Calculated results with some random noise added

Task: estimate the approximate HSE result for Ge on Al's site next to interstitial O in alpha-Al2O3 (R-3c) (remark: some electrons of Ge_Al(-3) may be the host's own).
Answer: binding energy (positive if they attract) (Fermi level at the conduction band's bottom) -0.88 eV